Estimates for ideal, clean interfaces

| Compound | Functional | Remark | Result |
|---|---|---|---|
| cubic Laves phase ZrW2(111) grown on cubic PbTe(110) | estimated r2SCAN+rVV10 | this method failed a lab check: work of separation | work of separation (WoS) 2.19 J m⁻² |
| Pt3Sn(111) on Al-ended AlB2(0001) (aluminium diboride structure) | estimated r2SCAN+rVV10 | this method has passed no lab check, and failed one on pairs that react | interfacial cleavage energy 3.89 J m⁻² |
| orthorhombic BaPd(010) grown on cubic ScPtSb(110) | estimated r2SCAN+rVV10 | this method failed a lab check: work of separation | work of separation (WoS) 1.26 J m⁻² |
| monoclinic NbAs2(10-1) grown on β′-TaRu(110) | estimated r2SCAN+rVV10 | - | work of separation (WoS) 3.38 J m⁻² |
| L12 Ni3Si(100) grown on rhombohedral B(01-12) | estimated r2SCAN+rVV10 | this method failed a lab check: work of separation | work of separation (WoS) 4.6 J m⁻² |
| cubic NbC(100) grown on hexagonal Ta3AlC2(0001) | estimated r2SCAN+rVV10 | - | work of separation (WoS) 4.1 J m⁻² |
| hexagonal FeSn(20-21) grown on α-CdP2(100) | estimated r2SCAN+rVV10 | this method failed a lab check: work of separation | work of separation (WoS) 1.14 J m⁻² |
| orthorhombic TaNi3(010) grown on orthorhombic Zn2SnO4(001) [spinel (100)] | estimated r2SCAN+rVV10 | this method failed a lab check: work of separation | work of separation (WoS) 3.2 J m⁻² |
| fluorite-type PtIn2(111) grown on B2 TiRe(110) | estimated r2SCAN+rVV10 | - | work of separation (WoS) 2.73 J m⁻² |
| fcc Au(111) grown on β-ZrMo2O8(20-1) | estimated r2SCAN+rVV10 | this method failed a lab check: work of separation | work of separation (WoS) 0.48 J m⁻² |
| Be(0001)/TiB(101) interface | estimated r2SCAN+rVV10 | this method has passed no lab check, and failed one on pairs that react | interfacial cleavage energy 3.23 J m⁻² |
| tetragonal AlInP2(100) [zincblende (110)] grown on orthorhombic BaMgF4(010) | estimated r2SCAN+rVV10 | - | work of separation (WoS) 0.98 J m⁻² |
| trigonal Ni2In3(10-10) grown on delafossite PtCoO2(0001) | estimated r2SCAN+rVV10 | - | work of separation (WoS) 4.33 J m⁻² |
| F-43m BeTe(100) on Pm-3m SrZrO3(100) | estimated r2SCAN+rVV10 | - | work of separation (WoS) 1.88 J m⁻² |
| P4/mmm Ba2Nb5O9(001) on R32 Ni3Se2(10-11) | estimated r2SCAN+rVV10 | - | work of separation (WoS) 1.29 J m⁻² |
| Cmcm ZrSi(010) on Fm-3m Ag(100) | estimated r2SCAN+rVV10 | - | work of separation (WoS) 2.2 J m⁻² |
| P42/mnm MoO2(001) on R-3 SbI3(01-12) | estimated r2SCAN+rVV10 | this method failed a lab check: work of separation | work of separation (WoS) 0.73 J m⁻² |
| P63/mmc NbSe2(0001) on Fm-3m Co2MnGe(111) | estimated r2SCAN+rVV10 | - | work of separation (WoS) 2 J m⁻² |
| Pm-3m HfRu(110) on Fm-3m Pt(110) | estimated r2SCAN+rVV10 | - | work of separation (WoS) 5.16 J m⁻² |
| I-42m Cu2CdSiTe4(110) on R-3c AlF3(11-20) | estimated r2SCAN+rVV10 | - | work of separation (WoS) 0.24 J m⁻² |
| Pm-3m Pd3Sn(100) on Cmmm BiTi8O7(010) | estimated r2SCAN+rVV10 | - | work of separation (WoS) 2.88 J m⁻² |
| cubic FeNi3(110) grown on orthorhombic Sr3GeO(100) | estimated r2SCAN+rVV10 | this method failed a lab check: work of separation | work of separation (WoS) 1.57 J m⁻² |
| hexagonal ZrB2(10-11) grown on trigonal Ta2C(0001) | estimated r2SCAN+rVV10 | - | work of separation (WoS) 4.65 J m⁻² |
| trigonal Sb2Te(0001) grown on rhombohedral Sr2NBr(10-11) | estimated r2SCAN+rVV10 | this method failed a lab check: work of separation | work of separation (WoS) 0.38 J m⁻² |